Surrogate-model predictions

| Compound | Symmetry | Case | Theory | Remark | Result |
|---|---|---|---|---|---|
| zinc-blende ZnS | F4̄3m, No. 216 | nearest-neighbor Hᵢ–Sr_Zn pair | ML-predicted HSE | - | complex binding energy for (Sr_Zn-Hᵢ)¹⁻ formed from Sr_Zn⁰ + Hᵢ¹⁻ (> 0 is attractive) 0.29 eV |
| wurtzite zinc monoxide | P6₃mc, No. 186 | nearest-neighbor Beᵢ–Li_Zn pair | estimated HSE | - | complex binding energy for (Li_Zn-Beᵢ)¹⁺ formed from Li_Zn¹⁻ + Beᵢ²⁺ (> 0 is attractive) 1.87 eV |
| bixbyite In2O3 | Ia-3 | Al on In's site next to P on O's site | ML-HSE | - | complex binding energy for neutral defects (> 0 is attractive) 0.49 eV |
| BeO | P63mc | Fe migration by the vacancy mechanism, wurtzite, on Be's site, paired with a vacancy of Be, charge -1 | estimated HSE | - | migration barrier 2.14 eV |
| zinc-blende aluminium arsenide | F4̄3m, No. 216 | nearest-neighbor v_As–Mg_Al pair | ML-predicted HSE | - | complex binding energy for neutral defects (> 0 is attractive) 2.49 eV |
| HfO2 | Pca21 | S on O's site next to Ti on Hf's site | surrogate HSE | - | complex binding energy for (S_O-Ti_Hf)⁶⁺ formed from S_O⁶⁺ + Ti_Hf⁰ (> 0 is attractive) 1.49 eV |
| beta-trisilicon tetranitride | - | nearest-neighbor Feᵢ–Te_N pair | surrogate HSE | shallow levels aren't counted | E(1−/2−) - E_VBM 5.75 eV |
| low quartz (silicon(IV) oxide) | - | nearest-neighbor Siᵢ–Zn_Si pair | ML-predicted HSE | shallow levels aren't counted | E(1−/2−) - E_VBM 6.71 eV |
| α-aluminum(III) oxide | R3̄c, No. 167 | nearest-neighbor Ta_Al–Li_Al pair | ML-HSE | shallow levels aren't counted | E_CBM - E(2−/3−) 0.02 eV |
| fluorite-type calcium difluoride | - | diffusion of Ca-site Ni via Ca vacancies, q = -2 | surrogate HSE | - | migration barrier 1.85 eV |
| bulk 2H-tungsten(IV) selenide | - | interstitial As diffusion, q = +1 | estimated r²SCAN | - | migration barrier 1.01 eV |
| rhombohedral yttrium oxide fluoride | - | interstitial Ru diffusion, q = +1 | ML-predicted HSE | - | migration barrier 2.27 eV |
| β-gallium sesquioxide | - | nearest-neighbor Ti_Ga–Sc_Ga pair | ML-estimated HSE | - | complex binding energy for (Sc_Ga-Ti_Ga)⁰ formed from Sc_Ga⁰ + Ti_Ga⁰ (> 0 is attractive) 0.05 eV |
| zinc-blende indium monophosphide | - | interstitial Pt diffusion, q = +2 | ML-predicted HSE | - | migration barrier 1.11 eV |
| rhombohedral lithium metatantalate | - | interstitial Pd diffusion, q = +1 | surrogate r²SCAN | - | migration barrier 1.25 eV |
| tetragonal zirconium(IV) silicate | I4₁/amd, No. 141 | nearest-neighbor S_O–Lu_Si pair | ML-estimated HSE | shallow levels aren't counted | E(3+/1+) - E_VBM 1.51 eV |
| wurtzite aluminium nitride | - | nearest-neighbor I_N–Ge_Al pair | ML-estimated HSE | - | complex binding energy for (Ge_Al-I_N)³⁺ formed from Ge_Al¹⁺ + I_N²⁺ (> 0 is attractive) -1.26 eV |
| 2H-tungsten(IV) sulfide | - | nearest-neighbor P_S–O_S pair | ML-predicted HSE | - | complex binding energy for (O_S-P_S)⁰ formed from O_S⁰ + P_S⁰ (> 0 is attractive) -0.02 eV |
| wurtzite gallium mononitride | P6₃mc, No. 186 | nearest-neighbor Y_Ga–Sr_Ga pair | estimated HSE | shallow levels aren't counted | E(0/1−) - E_VBM 0.71 eV |
| cubic boron monoarsenide | - | nearest-neighbor Cᵢ–Ca_B pair | ML-HSE | shallow levels aren't counted | E(1+/1−) - E_VBM 0.8 eV |
| diamond-cubic elemental silicon | - | diffusion of Si-site B via Si vacancies, q = -2 | estimated r²SCAN | - | migration barrier 2.19 eV |
| rutile SnO2 | P42/mnm | Al on Sn's site next to interstitial Ni | ML-predicted HSE | - | complex binding energy for neutral defects (> 0 is attractive) 2.81 eV |
| rutile titanium(IV) oxide | P4₂/mnm, No. 136 | nearest-neighbor Si_Ti–N_O pair | estimated HSE | shallow levels aren't counted | E(7+/5+) - E_VBM 0.65 eV |
| cubic scandium sesquioxide | - | nearest-neighbor v_Sc–Te_O pair | surrogate HSE | - | complex binding energy for (Te_O-v_Sc)³⁺ formed from Te_O²⁺ + v_Sc¹⁺ (> 0 is attractive) 6.29 eV |